Surrogate-model predictions

Within ML-predicted r²SCAN+rVV10, the Pt₂Ge₃ (100)/BeF₂ (101̄1) interface (remark: this method failed a lab check: work of separation) is found to have a W_sep of 0.6 J/m^2.
P-3m1 HfS2(0001) on P3121 AlPO4(0001) was studied in ML-predicted r²SCAN+rVV10, where its W_sep equals 0.2 J/m^2.
the Sr (101̄1)/RbTmO₂ (101̄1) interface was studied in ML-predicted r²SCAN+rVV10 (remark: this method failed a lab check: work of separation), where its W_sep equals 0.9 J/m^2.
Within ML-predicted r²SCAN+rVV10, Be(0001) on ZrO2-ended BaZrO3(001) (cubic perovskite structure) (remark: this method failed a lab check: a work of adhesion's change between two substrates) is found to have a W_sep of 0.9 J/m^2.
Within ML-predicted r²SCAN+rVV10, the TiSi₂ (010) [Cmcm]/Er (101̄1) interface is found to have a W_sep of 3.5 J/m^2.
Within ML-predicted r²SCAN+rVV10, the PdSi (101)/Ca₂Sn (001) interface (remark: this method failed a lab check: work of separation) is found to have a W_sep of 1.8 J/m^2.
Within ML-predicted r²SCAN+rVV10, the VB (111)/V₃Ge (111) interface is found to have a W_sep of 4.6 J/m^2.
the LaMg₂ (111)/Ta₂C (0001) interface was studied in ML-predicted r²SCAN+rVV10, where its W_sep equals 3.2 J/m^2.
the PdHg (101)/Ru (101̄0) interface was studied in ML-predicted r²SCAN+rVV10, where its W_sep equals 3.1 J/m^2.
Within ML-predicted r²SCAN+rVV10, the InSb (110)/GeSe (001) interface is found to have a W_sep of 0.3 J/m^2.
Within ML-predicted r²SCAN+rVV10, the Ti₅Se₄ (110)/SrPd₅ (101̄0) interface is found to have a W_sep of 2.3 J/m^2.
Within ML-predicted r²SCAN+rVV10, the tetragonal MoO₂ (001)/NiSi (001) interface is found to have a W_sep of 2.5 J/m^2.